Learned estimates of DFT results (not calculations)

When LiY(BH4)4 (Pm) is calculated with ML-r2SCAN shifted to the HSE06 gap, the onset of direct absorption at 1 per μm is 7.24 eV.
When cubic Cs₂PbNiCl₆ (Fm3̄m, #225) is calculated with ML-r2SCAN+U+rVV10 shifted to the HSE06 gap, the onset of direct absorption at 1 per μm is 3.75 eV.
When orthorhombic Ca₂TiO₄ (Pnma, #62) is calculated with ML-r2SCAN+U shifted to the HSE06 gap, the onset of direct absorption at 1 per μm is 6.18 eV.
We ran ML-r2SCAN+rVV10 shifted to the HSE06 gap on tetragonal RbCdPS₄ (I4/mcm, #140) and found that its onset of direct absorption at 1 per μm is 4.06 eV.
We ran ML-r2SCAN shifted to the HSE06 gap on tetragonal potassium hexafluoroniobate (KNbF₆) (P4₂/mcm, #132) and found that its onset of direct absorption at 1 per μm is 7.81 eV.
When Cs2Pt3Se4 (Fmmm) is calculated with ML-r2SCAN+rVV10 shifted to the HSE06 gap, the onset of direct absorption at 1 per μm is 2.33 eV.
We ran ML-r2SCAN shifted to the HSE06 gap on orthorhombic BaGe₂S₅ (Pbam, #55) and found that its onset of direct absorption at 1 per μm is 3.08 eV.
When monoclinic Ba₄Si₂O₇F₂ (P2₁/c, #14) is calculated with ML-r2SCAN shifted to the HSE06 gap, the onset of direct absorption at 1 per μm is 6.76 eV.
We ran ML-r2SCAN+rVV10 shifted to the HSE06 gap on triclinic Si₁₀H₁₀Te₄S (P1̄, #2) and found that its onset of direct absorption at 1 per μm is 2.32 eV.
We ran ML-r2SCAN shifted to the HSE06 gap on triclinic Ca₂(PO₃)(PO₄) (P1̄, #2) and found that its onset of direct absorption at 1 per μm is 7.93 eV.
We ran ML-r2SCAN+rVV10 shifted to the HSE06 gap on C4H8CaF4MoN2O4 (P3221) and found that its onset of direct absorption at 1 per μm is 4.43 eV.
When monoclinic Mg₂F₇ (C2/m, #12) is calculated with ML-r2SCAN+U shifted to the HSE06 gap, the onset of direct absorption at 1 per μm is 3.96 eV.
When tetragonal Mg₂PdO₄ (P4₁22, #91) is calculated with ML-r2SCAN shifted to the HSE06 gap, the onset of direct absorption at 1 per μm is 3.56 eV.
We ran ML-r2SCAN+rVV10 shifted to the HSE06 gap on Rb8Ce4In3BiS16 (P2/m) and found that its onset of direct absorption at 1 per μm is 3.21 eV.
When SrNiFe4O8 (R3m) is calculated with ML-r2SCAN+U shifted to the HSE06 gap, the onset of direct absorption at 1 per μm is 3.13 eV.
We ran ML-r2SCAN+rVV10 shifted to the HSE06 gap on monoclinic Sr₃YSb₃ (C2/c, #15) and found that its onset of direct absorption at 1 per μm is 1.15 eV.
When Ba2Bi2C2O9 (P2/c) is calculated with ML-r2SCAN+rVV10 shifted to the HSE06 gap, the onset of direct absorption at 1 per μm is 4.39 eV.
When tetragonal CdAg₂GeSeS₅ (I4̄2m, #121) is calculated with ML-r2SCAN shifted to the HSE06 gap, the onset of direct absorption at 1 per μm is 1.77 eV.
We ran ML-r2SCAN+rVV10 shifted to the HSE06 gap on monoclinic Si₁₅H₁₀BrNO₂ (Cc, #9) and found that its onset of direct absorption at 1 per μm is 2.51 eV.
We ran ML-r2SCAN+U+rVV10 shifted to the HSE06 gap on tetragonal NaTlMnBr₄ (I4̄, #82) and found that its onset of direct absorption at 1 per μm is 4.59 eV.
We ran ML-r2SCAN+rVV10 shifted to the HSE06 gap on orthorhombic K₂BaSnSe₄ (Fddd, #70) and found that its onset of direct absorption at 1 per μm is 2.84 eV.
When hexagonal Y₄MnOS₆ (P6₃mc, #186) is calculated with ML-r2SCAN+U shifted to the HSE06 gap, the onset of direct absorption at 1 per μm is 3.35 eV.
We ran ML-r2SCAN shifted to the HSE06 gap on Al2CuAuS7 (C2/m) and found that its onset of direct absorption at 1 per μm is 1.45 eV.
We ran ML-r2SCAN shifted to the HSE06 gap on triclinic HgZn₂Se₃ (P1̄, #2) and found that its onset of direct absorption at 1 per μm is 1.53 eV.